Task: estimate the ML-DFT (r2SCAN) result for BFeOSe2 [C2/m, #12].
Answer: estimated band gap 0.1 eV

Q: What does ML-DFT (r2SCAN) give for MoHf4N4 [P6_122, #178]?
A: The estimated band gap is 0.0 eV.